Pu₂As₂Se (I4/mmm) | ML-r2SCAN | resistivity times mean free path along best axis: 28 ×10⁻¹⁶ Ω m²
Co₂La₅Ge (I4/mcm) | ML-r2SCAN | resistivity times mean free path along best axis: 27 ×10⁻¹⁶ Ω m²